Estimates from a network trained on simulations for materials that may not exist (not calculations)

At the ML-HSE06 level, a (21-34)-oriented surface of rhombohedral ZnSiO₃ [R-3] (from the bulk band edges) shows a VBM depth below vacuum of 8.4 eV.
According to ML-HSE06, the (0001) surface of Pu2O2S [P-3m1] (from the bulk band edges) has a VBM depth below vacuum of 4.5 eV.
According to ML-HSE06, a (100)-oriented surface of orthorhombic Sr₃Mn₂O₇ [Cmc2₁] (from the bulk band edges) has a VBM depth below vacuum of 4.6 eV.
According to ML-HSE06, a (10-1)-oriented surface of monoclinic Sr₂Pt₃O₈ [C2/m] (from the bulk band edges) has a VBM depth below vacuum of 5.7 eV.
According to ML-HSE06, the (001) surface of Ca4TaAl2PO12 [P-1] (from the bulk band edges) has a VBM depth below vacuum of 6.5 eV.
At the ML-HSE06 level, a (111)-oriented surface of monoclinic La₂Mo₃O₁₂ [C2/c] (from the bulk band edges) shows a VBM depth below vacuum of 8.4 eV.
According to ML-r²SCAN, a (010)-oriented surface of orthorhombic Fr₄Zn₃F₁₀ [Cmce] (from the bulk band edges) has a VBM depth below vacuum of 5.7 eV.
According to ML-r²SCAN, the (100) surface of Ba2TiO4 [I4/mmm] (from the bulk band edges) has a VBM depth below vacuum of 4.2 eV.
At the ML-HSE06 level, a (10-2)-oriented surface of monoclinic PrTa₃O₉ [P2₁/m] (from the bulk band edges) (remark: 4f levels left out) shows a VBM depth below vacuum of 8.3 eV.
According to ML-r²SCAN+rVV10, a (100)-oriented surface of cubic Zr₃Pd₄Sb₄ [P-43m] (from the bulk band edges) has a VBM depth below vacuum of 4.4 eV.
At the ML-r²SCAN level, a (0001)-oriented surface of hexagonal NaBeAs [P6₃/mmc] (from the bulk band edges) shows a VBM depth below vacuum of 1.9 eV.
At the ML-HSE06 level, a (101)-oriented surface of tetragonal MnSb₂Te₄ [I-42m] (from the bulk band edges) shows a VBM depth below vacuum of 5.1 eV.
According to ML-HSE06, a (10-10)-oriented surface of trigonal Sr₅Nb₄O₁₅ [P-3c1] (from the bulk band edges) has a VBM depth below vacuum of 6.8 eV.
At the ML-HSE06 level, a (210)-oriented surface of cubic Cu₆TaO₈Cl [Fm-3m] (from the bulk band edges) shows a VBM depth below vacuum of 6.7 eV.
At the ML-r²SCAN+rVV10 level, a (10-10)-oriented surface of hexagonal RbMgBr₃ [P6₃/mmc] (from the bulk band edges) shows a VBM depth below vacuum of 6.1 eV.
According to ML-HSE06, a (10-12)-oriented surface of trigonal TlScNb₂O₈ [P-3m1] (from the bulk band edges) has a VBM depth below vacuum of 8.8 eV.
According to ML-r²SCAN+rVV10, a (112)-oriented surface of orthorhombic Sr₂YGaTe₅ [Cmc2₁] (from the bulk band edges) has a VBM depth below vacuum of 5.1 eV.
According to ML-r²SCAN, a (401)-oriented surface of orthorhombic Sc₃InO₆ [Cmc2₁] (from the bulk band edges) has a VBM depth below vacuum of 6.5 eV.
According to ML-r²SCAN, a (10-12)-oriented surface of trigonal KTlMo₂O₈ [P-3m1] (from the bulk band edges) has a VBM depth below vacuum of 8.1 eV.
At the ML-r²SCAN+rVV10 level, a (001)-oriented surface of tetragonal Al₂SnS [I-42d] (from the bulk band edges) shows a VBM depth below vacuum of 5.4 eV.
According to ML-HSE06, the (10-10) surface of Cs2KC6N9 [P63/m] (from the bulk band edges) has a VBM depth below vacuum of 6.4 eV.
At the ML-HSE06 level, the (0001) surface of Bi4Tl2S9 [P-3c1] (from the bulk band edges) shows a VBM depth below vacuum of 5.0 eV.
According to ML-HSE06, a (021)-oriented surface of orthorhombic Sr₄Mg₂ZrTiO₁₀ [Pbcn] (from the bulk band edges) has a VBM depth below vacuum of 5.7 eV.
According to ML-r²SCAN, the (116) surface of Rb2MgF4 [I4/mmm] (from the bulk band edges) has a VBM depth below vacuum of 7.3 eV.